# Machine-learning estimates for known or invented materials (not calculations)

1. hexagonal Nb2Ge (#194): ML-r2SCAN+rVV10, quasi-harmonic to first order r²SCAN orientation-averaged coefficient of linear thermal expansion at 300 K 7 ×10⁻⁶ K⁻¹
2. KBaP3O9 (P-1): ML-r2SCAN meta-GGA orientation-averaged linear expansion coefficient α(300 K) 16 ×10⁻⁶ K⁻¹